{"compound": "4H-SiC with an amorphous Zr0.7Sc0.3O1.85 overlayer", "method": "ML-r2SCAN with hybrid band edges", "remark": "a learned potential made the glass; this method failed a lab check", "electron injection barrier [eV]": 0.37}
{"compound": "amorphous Hf1O1.22N0.52 on monolayer WS2", "method": "ML-r2SCAN with hybrid band edges", "remark": "a learned potential made the glass; this method failed a lab check", "electron injection barrier [eV]": 1.54}
{"compound": "amorphous P2O5 on 4H-SiC", "method": "ML-r2SCAN with hybrid band edges", "remark": "a learned potential made the glass; this method failed a lab check", "electron injection barrier [eV]": 4.70}
{"compound": "AlGaAs2 with an amorphous Tb0.7Hf0.3ON0.43 overlayer", "method": "ML-r2SCAN with hybrid band edges", "remark": "a learned potential made the glass; this method failed a lab check; 4f levels left out", "electron injection barrier [eV]": 0.89}
{"compound": "GaN with an amorphous Ge0.9Ga0.1O1.67N0.19 overlayer", "method": "ML-r2SCAN with hybrid band edges", "remark": "a learned potential made the glass; this method failed a lab check", "electron injection barrier [eV]": 0.77}
{"compound": "Si3Ge with an amorphous Hf0.8Mg0.2O1.1N0.47 overlayer", "method": "ML-r2SCAN with hybrid band edges", "remark": "a learned potential made the glass; this method failed a lab check", "electron injection barrier [eV]": 1.40}
{"compound": "GaN with an amorphous Si3Y4 overlayer", "method": "ML-r2SCAN with hybrid band edges", "remark": "a learned potential made the glass; this method failed a lab check", "electron injection barrier [eV]": 0.76}
{"compound": "InGaAs2 with an amorphous Sc0.6Al0.4O0.91N0.39 overlayer", "method": "ML-r2SCAN with hybrid band edges", "remark": "a learned potential made the glass; this method failed a lab check", "electron injection barrier [eV]": 2.47}
{"compound": "GaP with an amorphous La0.6B0.4O1.5 overlayer", "method": "ML-r2SCAN with hybrid band edges", "remark": "a learned potential made the glass; this method failed a lab check", "electron injection barrier [eV]": 1.92}
{"compound": "4H-SiC with an amorphous Al0.5Ti0.5O1.07N0.46 overlayer", "method": "ML-r2SCAN with hybrid band edges", "remark": "a learned potential made the glass; this method failed a lab check", "electron injection barrier [eV]": -0.46}
{"compound": "amorphous Nb0.7Si0.3O2.35 on InGaAs2", "method": "ML-r2SCAN with hybrid band edges", "remark": "a learned potential made the glass; this method failed a lab check", "electron injection barrier [eV]": 1.63}
{"compound": "InSb with an amorphous TaN0.45O1.82 overlayer", "method": "ML-r2SCAN with hybrid band edges", "remark": "a learned potential made the glass; this method failed a lab check", "electron injection barrier [eV]": 2.02}